Surrogate-model predictions

| Compound | System | Functional | Remark | Result |
|---|---|---|---|---|
| ferroelectric orthorhombic hafnium oxide | pair made of tin incorporated on the hafnium sublattice and yttrium incorporated on the hafnium sublattice | estimated HSE06 | - | Eb (positive if bound) for neutral pair from neutral constituents 0.16 eV |
| zinc-blende silicon carbide | pair made of gold incorporated on the carbon sublattice and selenium incorporated on the carbon sublattice | ML-predicted HSE06 | shallow levels aren't counted | trap depth Ec − Et (+/0) 0.91 eV |